Surrogate-model predictions

Compound	Space group	System	Functional	Remark	Result
Hf0.5Zr0.5O2 in hafnia's polar orthorhombic form, with Hf and Zr in alternate (001) planes	-	Ge_Zr-Mg_Zr pair	ML-HSE06	shallow levels aren't counted	(0/-2) level measured from the valence band maximum 1.4 eV
HfSiO4	I41/amd	Hf_Si-O_i pair	surrogate HSE06	shallow levels aren't counted	location of ε(0/-2) above the valence band edge 3 eV